Surrogate-model predictions

disilicon dinitride oxide (Cmc2₁, No. 36), fluorine interstitial complexed with a potassium interstitial by ML-estimated HSE06 (remark: shallow levels aren't counted) => (0/-2) CTL above the VBM 5.33 eV
wurtzite GaN (P63mc), Cl on N's site next to Ge on Ga's site by ML-estimated HSE06 => pair binding energy (energy released on pairing) for Cl_N× + Ge_Ga• → (Cl_N-Ge_Ga)• 0.55 eV
monoclinic gallium oxide, beryllium dopant on a gallium site complexed with a tungsten dopant on a gallium site by ML-predicted HSE06 (remark: shallow levels aren't counted) => (+2/+1) CTL above the VBM 2.25 eV
indium phosphide (F4̄3m, No. 216), Auᵢ migration, zinc-blende, -1 charge state by estimated r2SCAN => migration barrier 0.77 eV
carbon (Fd3̄m, No. 227), substitutional chlorine complexed with substitutional nitrogen by surrogate HSE06 => pair binding energy (energy released on pairing) for Cl_C× + N_C′ → (Cl_C-N_C)′ 4.03 eV
wurtzite AlN (P63mc), Zr on Al's site next to interstitial C by ML-estimated HSE06 => pair binding energy (energy released on pairing) for Zr_Al• + Cᵢ× → (Zr_Al-Cᵢ)• 0.85 eV
zinc-blende SiGe, zinc dopant on a silicon site complexed with a fluorine interstitial, ordered alloy by ML-HSE06 => pair binding energy (energy released on pairing) for Zn_Si′′ + Fᵢ• → (Zn_Si-Fᵢ)′ 0.89 eV
tetragonal germanium dioxide, tantalum dopant on a germanium site complexed with a zirconium dopant on a germanium site by estimated HSE06 => pair binding energy (energy released on pairing) for Ta_Ge• + Zr_Ge× → (Ta_Ge-Zr_Ge)• 0.16 eV
CuAu-I ordered InGaAs2 (P-4m2), Li on Ga's site next to Sc on In's site, an ordered alloy by ML-HSE06 => pair binding energy (energy released on pairing) for neutral pair from neutral constituents 0.04 eV
4H-silicon carbide, gallium dopant on a silicon site complexed with a nitrogen interstitial by ML-predicted HSE06 (remark: shallow levels aren't counted) => (+2/+1) CTL above the VBM 0.11 eV
wurtzite BeO (P63mc), F on O's site next to interstitial C by surrogate HSE06 => pair binding energy (energy released on pairing) for p-type limit, E_F = E_v -2.67 eV
silicon (Fd3̄m, No. 227), Tiᵢ migration, diamond-cubic, +2 charge state by estimated r2SCAN => migration barrier 1.56 eV